Estimates for ideal, clean interfaces

formula & functional & remark & work of separation [J/m²] \\
\hline
cubic Ir (100) grown on cubic Pd$_3$Sn (111) & ML-estimated r2SCAN+rVV10 & - & 4.02 \\
cubic YB$_{12}$ (111) grown on cubic LaPt$_2$ (111) & ML-estimated r2SCAN+rVV10 & - & 4.36 \\
trigonal TiSe$_2$ (0001) grown on tetragonal Y$_2$BiO$_2$ (101) & ML-estimated r2SCAN+rVV10 & - & 1 \\
film of Cu (001) on WO$_3$ (010) & ML-estimated r2SCAN+rVV10 & this method failed a lab check: a work of adhesion's change between two substrates & 0.86 \\
cubic Li (111) grown on hexagonal Sm (0001) & ML-estimated r2SCAN+rVV10 & - & 1.33 \\
cubic NiMnSb (110) grown on rhombohedral CsGeI$_3$ (11-20) & ML-estimated r2SCAN+rVV10 & this method failed a lab check: work of separation & 1 \\
rhombohedral YOF (0001) grown on trigonal MgCl$_2$ (0001) & ML-estimated r2SCAN+rVV10 & - & 0.29 \\
tetragonal TaNi$_2$ (001) grown on cubic Rh (111) & ML-estimated r2SCAN+rVV10 & - & 4.98 \\
tetragonal ZnSnSb$_2$ (110) grown on trigonal PbSb$_2$O$_6$ (10-11) & ML-estimated r2SCAN+rVV10 & - & 0.9 \\
Fm-3m K2O(111) on F-43m GaSb(111)A & ML-estimated r2SCAN+rVV10 & - & 1.03 \\
R-3m PtCoO2(0001) on I4/mcm Ta2Si(211) & ML-estimated r2SCAN+rVV10 & - & 6.78 \\
Fm-3m TaN(100) on I4/mmm K2HgO2(001) & ML-estimated r2SCAN+rVV10 & this method failed a lab check: work of separation & 0.48 \\
orthorhombic VB (010) grown on tetragonal MnIr (110) & ML-estimated r2SCAN+rVV10 & - & 5.34 \\
tetragonal NbIr (101) grown on monoclinic Nb$_6$C$_5$ (11-1) & ML-estimated r2SCAN+rVV10 & - & 3.65 \\
rhombohedral PtCoO$_2$ (0001) grown on tetragonal CuInSe$_2$ (101) & ML-estimated r2SCAN+rVV10 & this method failed a lab check: work of separation & 3.06 \\
cubic Mo$_3$Si (111) grown on tetragonal In (101) & ML-estimated r2SCAN+rVV10 & - & 2.84 \\